| Compound | Symmetry | Theory | Hole mass [m_e] |
|---|---|---|---|
| C5H4NI | Fdd2, no. 43 | ML-r²SCAN+rVV10 | 4.1 |
| GdY2SbO7 | Cmcm, no. 63 | ML-r2SCAN meta-GGA | 1.62 |